| Formula | Symmetry | Case | Theory | Remark | Result |
|---|---|---|---|---|---|
| cesium sodium rhodium bromide (Cs2NaRhBr6) | P-3m1 | - | ML-r2SCAN+rVV10 | - | electron DOS effective mass 3.1 m0 |
| scandium palladium telluride (Sc2PdTe) | P21/m | - | ML-DFT-r2SCAN | - | mean ε2 over 800–2500 nm (interband only, no Drude term) 21.9 |
| intermetallic NaY2Co2 | Amm2 | - | ML-DFT-r2SCAN | - | bulk modulus 39 GPa |
| intermetallic Sc8RhCu2 | P3m1 | - | ML-DFT-r2SCAN | - | single-crystal elastic constant C44 34.6 GPa |
| Ga3La6NbPt9Zn12 | P1 | - | ML-DFT-r2SCAN | - | reflectivity for light of wavelength 650 nm 59.5 % |
| SrCa12Mg12Ag3 | Cmmm | - | ML-DFT-r2SCAN | - | cohesion energy calculated with SO coupling 2.10 eV per atom |
| Cu3Au(111) on Hf-ended SrHfO3(101) (orthorhombic perovskite structure) | - | - | ML-r2SCAN+rVV10 | this method failed a lab check | θ_c 104 deg |
| ClH2Tb | R-3m | - | ML-r2SCAN+rVV10 shifted to the HSE06 gap | - | long-wavelength refractive index 2.24 |
| Pd6BiSe | R-3m | - | ML-DFT-r2SCAN | - | average volume per atom 16.9 A^3/atom |
| intermetallic BaLaAl4 | F-43m | - | ML-DFT-r2SCAN | - | unscreened Drude plasma frequency ħω_p 3.83 eV |
| KCaP3O9 | P-6c2 | - | ML-DFT-r2SCAN | - | polaron mass for electrons 1.05 m0 |
| lithium silver arsenide (Li7Ag2As3) | Cc | (010)-oriented surface | ML-r2SCAN+rVV10 | - | offset of occupied surface levels above the VB edge 0.173 eV |
| AgBi6O20P4 | P-1 | - | ML-DFT-r2SCAN | - | estimated minimum direct band gap 0.75 eV |
| titanium barium antimonide (Ti5Ba2Sb) | I4/mcm | - | ML-DFT-r2SCAN | - | DOS at E_F with SOC 0.84 per eV per atom |
| cesium manganese mercury selenide (Cs12MnHgSe8) | P1 | - | ML-r2SCAN+rVV10 and r2SCAN | - | Fröhlich α (holes) 7.9 |
| strontium cobalt carbide (SrCo2C2) | I4/mmm | - | ML-DFT-r2SCAN | - | imaginary dielectric function ε_2 (interband only) at 3 eV 8.0 |